* Zn$_2$ThSiAs$_4$ (I-4, No. 82), Th antisite on the Zn site, at the chemical potential limit most favorable to the defect: ML-r2SCAN with HSE06 band edges (remark: further charges may be stable) formation energy for E$_F$ in the middle of the band gap 2.64 eV
* Ge$_3$Nb$_2$Ni (I4/mmm, No. 139): ML-PBEsol electrical resistivity at 300 K 39.7 micro-ohm cm
* amorphous Tb0.5Sr0.5O0.91N0.23 on GaN: ML-r2SCAN with hybrid band edges (remark: a learned potential made the glass; this method failed a lab check; 4f levels left out) conduction band lineup (Tb$_{0.5}$Sr$_{0.5}$O$_{0.91}$N$_{0.23}$ measured from GaN) 0.73 eV
* B$_{23.6}$Bi$_{21.8}$O$_{27.3}$N$_{27.3}$ glass: ML-r²SCAN (remark: a learned potential made the glass) low-frequency dielectric constant 17.1